crystal & space group & case & method & remark & result \\
\hline
EuSbO$_{2}$Cl & Cmcm, no. 63 & - & ML-r2SCAN & - & hole effective mass 40 m_e \\
Fm-3m Pd(110) on P-62m CaAgP(10-10) & - & - & ML-r2SCAN+rVV10 with HSE06 band edges & this method failed a lab check & φ$_{Bn}$ 0.2 eV \\
Ir$_{4}$Mg$_{2}$PdAl & Cmm2, no. 35 & - & ML-r2SCAN & - & electron-phonon resistivity at 300 K 10 μΩ cm \\
GaP/Al$_{x}$Ga$_{1-x}$P (x = 0.9375) grown on Al$_{0.5625}$Ga$_{0.4375}$P(001) & - & - & ML-HSE06+SOC & this method failed a lab check & valence-band edge of GaP above that of Al$_{0.9375}$Ga$_{0.0625}$P 0.6 eV \\
monolayer HfS2 on Rh(111) & - & - & ML-r2SCAN+rVV10 with HSE06 band edges & this method failed a lab check & φ$_{Bn}$ 0.6 eV \\
monolayer PtTe2 on Cd(0001) & - & - & ML-r2SCAN+rVV10 with HSE06 band edges & this method failed a lab check & φ$_{Bn}$ 0.5 eV \\
Zr2Ga on diamond(001) & - & - & ML-r2SCAN with HSE06 band edges & this method failed a lab check & φ$_{Bn}$ 3.9 eV \\
AgCdCr$_{4}$Te$_{8}$ & F$\bar{4}$3m, no. 216 & - & ML-r2SCAN & - & modulus of elasticity in shear 16 GPa \\
Mg$_{2}$BO$_{3}$ & C2/m, no. 12 & - & ML-r2SCAN+U & - & compression modulus 149 GPa \\
Y$_{2}$Cu$_{3}$Ge$_{5}$(110) surface & Ibam, no. 72 & - & ML-r2SCAN & - & specific surface energy 0.9 J/m² \\
Cu$_{3}$Ag$_{5}$MoCl$_{5}$O$_{3}$F$_{3}$ & R3, no. 146 & - & ML-r2SCAN & - & high-frequency dielectric constant 5.6 \\
Gd$_{2}$TaO$_{5}$ & P$\bar{1}$, no. 2 & - & ML-r2SCAN & - & static relative permittivity 21 \\
Mn$_{6}$ReRu$_{2}$N$_{4}$(010) surface & Pmmm, no. 47 & - & an ML model of the study of adsorption in HSE06+D4 (starting from r2SCAN's structures) & - & adsorption energy E$_{ads}$ of CO calculated using HSE06 with the D4 dispersion correction -1.7 eV \\
NiGa$_{2}$PO$_{6}$ & C2/c, no. 15 & - & ML-r2SCAN+U & - & modulus of elasticity in shear 62 GPa \\
amorphous (HfO$_{2}$)$_{0.817}$(Al$_{2}$O$_{3}$)$_{0.107}$(Y$_{2}$O$_{3}$)$_{0.077}$ & - & - & ML-r2SCAN+rVV10 & a learned potential made the glass & ΔE$_{f}$ -3.7 eV per atom \\
InP/Al$_{0.4375}$Ga$_{0.5625}$As$_{0.25}$Sb$_{0.75}$ grown on GaAs(001) & - & - & ML-HSE06+SOC & this method failed a lab check & conduction-band edge of Al$_{0.4375}$Ga$_{0.5625}$As$_{0.25}$Sb$_{0.75}$ above that of InP 0.3 eV \\
Cmc21 MoP2(010) on Pm-3m CoGa(110) & - & - & ML-r2SCAN+rVV10 & this method failed a lab check & interfacial work of separation 2.2 J/m² \\
AlAs$_{1-x}$Sb$_{x}$ (x = 0.1875)/In$_{0.25}$Al$_{0.5625}$Ga$_{0.1875}$As grown on GaSb(001) & - & - & ML-HSE06+SOC & this method failed a lab check & conduction-band edge of In$_{0.25}$Al$_{0.5625}$Ga$_{0.1875}$As above that of AlAs$_{0.8125}$Sb$_{0.1875}$ -0.1 eV \\
Sr$_{2}$Cu$_{3}$O$_{5}$ & Immm, no. 71 & - & ML-HSE06 & - & high-frequency dielectric constant 5.2 \\
Cs$_{2}$PuF$_{6}$(10$\bar{1}$2) surface & P$\bar{3}$m1, no. 164 & from the bulk band edges & ML-r2SCAN+U & - & IP 6.7 eV \\
amorphous Al53Ta25Ti15Si7 oxide & - & - & ML-r2SCAN & a learned potential made the glass & formation energy E$_{f}$ -3.0 eV per atom \\
Bi$_{2}$Cu$_{2}$O$_{5}$(131) surface & C2/m, no. 12 & from the bulk band edges & ML-r2SCAN+rVV10 & - & IP 5.0 eV \\
Ca$_{3}$Mg$_{21}$Sn$_{4}$O$_{32}$ & Cmmm, no. 65 & - & ML-HSE06 & - & estimated E$_{gap}$ 5.0 eV \\
SrGa$_{9}$Te$_{2}$S$_{13}$(10$\bar{1}$) surface & P2$_{1}$, no. 4 & - & ML-r2SCAN & - & specific surface energy 0.4 J/m² \\
Zr3Ti2Si3 & P63/mcm & - & ML-r2SCAN & - & intraband plasma frequency 2.5 eV \\
Ba5Ag2Pt & I4/mcm & - & ML-r2SCAN & - & intraband plasma frequency 1.8 eV \\
Hf$_{4}$ZrRu$_{5}$(201) surface & P4/mmm, no. 123 & - & ML-PBEsol & - & workfunction 3.8 eV \\
Cr(110) on B-ended Ta2B(001) (CuAl2 structure) & - & - & ML-r2SCAN+rVV10 & this method failed a lab check & interfacial work of separation 4.8 J/m² \\
NaBe$_{2}$SbH$_{2}$ & P2$_{1}$/m, no. 11 & - & ML-r2SCAN & - & hole effective mass 0.8 m_e \\
MgCuB$_{4}$C$_{4}$(010) surface & Cm, no. 8 & - & ML-r2SCAN+rVV10 & - & IP 4.7 eV \\
AgCd$_{2}$AlTe$_{4}$ & I$\bar{4}$2m, no. 121 & silver vacancy ($\mathrm{V_{Ag}}$) & ML-DD-RSH-CAM & further charges may be stable & acceptor level (0/−) above E$_{v}$ 0.0 eV \\
amorphous Si60P21Zr19 oxide & - & - & ML-r2SCAN & a learned potential made the glass & zero-frequency dielectric constant 5.6 \\